Approximate values: calculated results with some random noise added.

The approximate r2SCAN segregation energy at the deepest site for Ag in the Ni matrix (T = 700 K) is about -1.1 eV.
Entry for Au in the W matrix (T = 450 K): approximate r2SCAN segregation energy at the deepest site = -2.3 eV.
With exchange and correlation described by approximate r2SCAN, the segregation energy at the deepest site for W in Mo at 900 K is about 0.24 eV.
Note that the approximate r2SCAN segregation energy at the deepest site for Ta in W at 650 K is -0.30 eV.
The value we adopt for the approximate r2SCAN segregation energy at the deepest site of Mo in the Pt matrix (T = 700 K) is about -0.1 eV.
Modelling Pd in the Pt matrix (T = 650 K) with approximate r2SCAN, one finds that the segregation energy at the deepest site is 0.08 eV.
Here the segregation energy at the deepest site for Hf in the Ag matrix (T = 800 K) is given by approximate r2SCAN as -0.32 eV.
Q: What is the approximate r2SCAN segregation energy at the deepest site for C in the W matrix (T = 700 K)? A: about -3.36 eV.
With approximate r2SCAN, the segregation energy at the deepest site for Pb in the Ir matrix (T = 750 K) is about -1.82 eV.
For S in the Ni matrix (T = 550 K), the segregation energy at the deepest site expected from approximate r2SCAN is -1.54 eV.
If approximate r2SCAN is used for Mn in the Ir matrix (T = 850 K), the resulting segregation energy at the deepest site is -0.22 eV.
Approximate r2SCAN | Si in Ni at 750 K | segregation energy at the deepest site | -0.44 eV
In approximate r2SCAN, the segregation energy at the deepest site associated with Ca in Ru at 600 K is about -1.72 eV.
For Bi in the Rh matrix (T = 450 K), the segregation energy at the deepest site at the approximate r2SCAN level of theory is about -1.2 eV.
In approximate r2SCAN, the segregation energy at the deepest site associated with mercury in hexagonal close-packed cobalt at 500 K is about -0.57 eV.
Density functional theory with approximate r2SCAN puts the segregation energy at the deepest site for Bi in Ta at 700 K at about -0.88 eV.
[approximate r2SCAN] The segregation energy at the deepest site for Cu in the Ta matrix (T = 800 K) is about -1.24 eV.
